- Sc3HfCu2 [P-3]: ML-r2SCAN meta-GGA mean ε2 over 800–2500 nm (interband only, no Drude term) 39.2
- Zr7Mn3Mo7RuRh7 [Cmcm]: ML-r2SCAN meta-GGA mean ε2 over 800–2500 nm (interband only, no Drude term) 55.3
- cubic Al12 Mg16 Y1 [#217]: ML-r2SCAN meta-GGA mean ε2 over 800–2500 nm (interband only, no Drude term) 89.6
- Ba2AlCuSb4Pd3 [P3]: ML-r2SCAN meta-GGA mean ε2 over 800–2500 nm (interband only, no Drude term) 23.3